Rough figures, taken from calculations and perturbed at random

α-quartz SiO2, Ge_Si-Sn_Si complex | approximate HSE06 | neutral complex dissociation energy: -0.06 eV
corundum (Al2O3), substitutional C on the O site directly beside C on the Al sublattice | approximate HSE06 (remark: C_Al–C_O(+5) may not be converged; the host may rearrange around C_Al–C_O(+5); C_O(+4) may not be converged; a level of C_Al–C_O may be missing) | energy gain upon C_Al(+1) + C_O(+4) → C_Al–C_O(+5): 2.73 eV